Surrogate-model predictions

crystal & symmetry & system & functional & remark & result \\
\hline
4H-SiC & P6_3mc & Pd–B complex (Pd_C–B_C) & estimated HSE & shallow levels aren't counted & (0/+1) defect level above the top of the valence band 1.1 eV \\
sinoite (Si2N2O) & - & vacancy–Te complex (V_N–Te_O) & estimated HSE & shallow levels aren't counted & (+2/+3) defect level above the top of the valence band 0.08 eV \\
B4 ZnO & - & Cu–In complex (Cu_i–In_Zn) & estimated HSE & - & association energy (positive if bound) for Fermi level at the valence band maximum -1.1 eV \\
zinc-blende CdTe & - & V_Te-mediated F_Te diffusion, q = +1 & ML-predicted r²SCAN & - & migration barrier 1.87 eV \\